Estimated by a model fitted to DFT

crystal	method	work of separation (WoS) [J/m2]
Pm-3m Fe4N(111) on P63/mmc Ho(0001)	estimated r²SCAN+rVV10	3.67